# Surrogate-model predictions for known or invented materials (not simulated directly)

Crystal, Space group, Theory, Remark, Predicted bandgap [eV]
Li6MgCl8, Fm-3m, ML-DFT-HSE06, -, 7.41
ordered CaLaAl0.5In0.5Se4, P21, ML-DD-RSH-CAM with spin-orbit coupling, -, 2.67
Zn5OS4, P63/mmc, ML-DFT-HSE06, -, 2.41
CsInF3, Fm-3m, ML-DD-r2SCANH with spin-orbit coupling, -, 6.01
CsAgGa2Cl8, P-3, ML-GW (G₀W₀@r2SCAN), -, 6.05
CsLi3Te2, C2/m, ML-DFT-HSE06, -, 3.12
DyICl2, C2/m, ML-DFT-HSE06, 4f levels left out, 4.55
MnPaTiO6, C2/c, ML-DFT-HSE06, -, 2.52
Mg(HF)2(AsF6)2, P-1, ML-DFT-HSE06, -, 8.00
BaTa2O6, P-31m, ML-DFT-HSE06, -, 5.96
C4H12FeN10Se4, P-1, ML-DFT-HSE06, -, 2.32
HfCu7Au4, P-1, ML-DFT-HSE06, -, 0.00